Estimates, from a fitted model

For each compound: ML-estimated band gap [electronvolts]; ML-estimated thermal conductivity [W/(m K)]
BeDy$_{3}$Cl$_{3}$O$_{4}$ is 5.92, 2.1
DyCsGeSe$_{4}$ is 2.22, 0.79
Na$_{0.85}$K$_{0.15}$InTe$_{2}$ is 1.61, 0.68
Nd$_{0.03}$Al$_{0.09}$Ga$_{0.38}$In$_{0.5}$P is 1.91, 6.0
SnIn$_{2}$Na$_{3}$SbS$_{8}$ is 2.39, 0.75
Cc In2SiAg2S6 is 2.40, 0.70
Sr$_{2}$CrO$_{5}$ is 1.80, 2.2
Sm$_{3}$Mo$_{0.05}$BS$_{2.95}$O$_{3}$ is 2.36, 2.0
Rb$_{4}$Si$_{2}$PO$_{4}$F$_{9}$ is 7.66, 0.77
CaGaMg2N3 is 2.89, 4.7
R-3m NiO0.91F0.09 is 3.76, 14
BaSrW$_{2}$O$_{8}$ is 4.80, 2.6
Ca3Ge9SbN13 is 2.53, 6.6
CaBa$_{2}$O$_{2}$Br$_{2}$ is 4.91, 1.3
Ca2Tb2S5 is 2.77, 1.8
Cd$_{12}$Ti$_{17}$B$_{8}$O$_{58}$ is 3.46, 2.1